Properties predicted by machine learning for materials that may not exist

Crystal	Symmetry	Theory	Debye temperature [K]
VAu4Zn3	R-3m	ML-r²SCAN	189
C8H14FNTe	P-1	ML-r2SCAN+rVV10	258
V24Cr20CoPt3	Immm	ML-r²SCAN	452
Mg3CoAl3Si2	P-62m	ML-r²SCAN	535
CdSc2Te4	Fd-3m	ML-r2SCAN+rVV10	187
Mn3Rh4Al	R3c	ML-r²SCAN	429
KCa(CO3)F	P-62m	ML-r²SCAN	445
Ti7Mn4Al6Si2Mo	P3m1	ML-r²SCAN	585
ordered Ba3.5Sr3.5Pt4Au2	P4/mmm	ML-r²SCAN	154
La8AgCd2	C2/m	ML-r²SCAN	146
LaMn4Al8	P4/m	ML-r²SCAN	502
LiNd2Zr3AsN3	Amm2	ML-r²SCAN	435